| crystal | space group | functional | elastic tensor component C33 [GPa] |
|---|---|---|---|
| Ag-Ni-Pd-Al compound Ag2NiPdAl6 | C2/m | ML-r²SCAN | 212 |
| Nb-Mg-Rh compound Nb2MgRh2 | Immm | ML-r²SCAN | 260 |
| Sc2Cr3O12 | Fddd | ML-r²SCAN | 117 |
| strontium yttrium molybdenum oxide Sr3Y2Mo3O14 | C2/m | ML-r²SCAN | 240 |